Co1 O2 Zn1 in R3m, neutral O vacancy (VO), O-rich by ML-r²SCAN+U => formation enthalpy 4.1 eV
NaCa12GdHgP4O25 in P21/c, neutral O vacancy, O-rich by ML-r2SCAN meta-GGA => formation enthalpy 2.5 eV
In2 La3 Pd2 Sr1 in Amm2, neutral Pd vacancy (VPd), Pd-rich by ML-r2SCAN meta-GGA => formation enthalpy 1.8 eV
Al1 B2 Mg2 Rh5 in P4/mbm, neutral Rh vacancy (VRh), Rh-rich by ML-r2SCAN meta-GGA => formation enthalpy 2.5 eV
ErGa2 in P6/mmm, neutral Er vacancy, Er-rich by ML-r2SCAN meta-GGA => formation enthalpy 3.4 eV
O7 Pd2 Sm1 Tb1 in P21/c, neutral O vacancy (VO), O-rich by ML-HSE06 hybrid DFT => formation enthalpy 2.0 eV
C4H8N2O3 in P21/c, neutral O vacancy, O-rich by ML-r²SCAN+rVV10 => formation enthalpy 3.2 eV
magnesium metavanadate (MgV2O6) in C2/c, neutral Mg vacancy (Vac_Mg), Mg-rich by ML-r2SCAN meta-GGA => formation enthalpy 10.1 eV
strontium thorate (SrThO3) in R-3, neutral O vacancy (VO), O-rich by ML-HSE06 hybrid DFT => formation enthalpy 6.8 eV
Te3Si2O7 in Ima2, neutral O vacancy, O-rich by ML-r2SCAN meta-GGA => formation enthalpy 3.1 eV
Cu1 Ga4 in I41/acd, neutral Ga vacancy (VGa), Ga-rich by ML-r2SCAN meta-GGA => formation enthalpy 0.3 eV
C3 N2 Nb1 Ti4 in I4/mmm, neutral N vacancy (VN), N-rich by ML-r2SCAN meta-GGA => formation enthalpy 2.5 eV
Ge3 Ni4 Si1 in P21/m, neutral Si vacancy (VSi), Si-rich by ML-r2SCAN meta-GGA => formation enthalpy 1.8 eV
K3 Se3 Si1 in C2/m, neutral Se vacancy (VSe), Se-rich by ML-r²SCAN+rVV10 => formation enthalpy 3.0 eV
La3 P2 Se1 in P-3m1, neutral Se vacancy (VSe), Se-rich by ML-r²SCAN+rVV10 => formation enthalpy 5.1 eV
Ti2Sn2As3P in C2, neutral P vacancy, P-rich by ML-r²SCAN+rVV10 => formation enthalpy 2.1 eV
Ca1 O6 Sr1 Ti2 in Cmcm, neutral O vacancy (VO), O-rich by ML-r2SCAN meta-GGA => formation enthalpy 5.2 eV
Na1 O7 Ti3 in Pnma, neutral Na vacancy (VNa), Na-rich by ML-r²SCAN+U => formation enthalpy 4.8 eV
Al2 W1 Zn1 in I-4m2, neutral W vacancy (VW), W-rich by ML-r2SCAN meta-GGA => formation enthalpy 1.6 eV
Cs2MgS2 in Ibam, neutral S vacancy, S-rich by ML-r²SCANh => formation enthalpy 4.7 eV
Ag1 Cs1 Pt3 Se4 in P6/mmm, neutral Ag vacancy (VAg), Ag-rich by ML-r²SCAN+rVV10 => formation enthalpy 0.5 eV
O7 Si2 Zn3 in P21/c, neutral Zn vacancy (VZn), Zn-rich by ML-r2SCAN meta-GGA => formation enthalpy 7.0 eV
AlN in P63/mmc, neutral N vacancy, N-rich by ML-r2SCAN meta-GGA => formation enthalpy 6.0 eV
Ga1 Ni1 Rh1 in P4/nmm, neutral Ga vacancy (VGa), Ga-rich by ML-r2SCAN meta-GGA => formation enthalpy 2.8 eV
dialuminum trisulfide (Al2S3) in Cc, neutral S vacancy (VS), S-rich by ML-r2SCAN meta-GGA => formation enthalpy 2.8 eV
Ca1 Mg1 N4 Ti1 Zr1 in P-1, neutral Mg vacancy (VMg), Mg-rich by ML-r2SCAN meta-GGA => formation enthalpy 5.1 eV
B2 Co1 Eu2 O6 in C2/m, neutral O vacancy (VO), O-rich by ML-r²SCAN+U => formation enthalpy 5.9 eV
As1 Cd4 I5 in P3m1, neutral I vacancy (VI), I-rich by ML-r²SCAN+rVV10 => formation enthalpy 2.3 eV
O5 Sr2 Ti2 in P4/mmm, neutral O vacancy (VO), O-rich by ML-r2SCAN meta-GGA => formation enthalpy 6.0 eV
Hg1 Ni2 S3 in P-3m1, neutral Ni vacancy (VNi), Ni-rich by ML-r2SCAN meta-GGA => formation enthalpy 1.8 eV
As1 Mn3 S2 in Immm, neutral Mn vacancy (VMn), Mn-rich by ML-r²SCAN+rVV10 => formation enthalpy 1.1 eV
Ba2 Cu1 Ru3 in P21/m, neutral Ru vacancy (VRu), Ru-rich by ML-r²SCAN+rVV10 => formation enthalpy 1.0 eV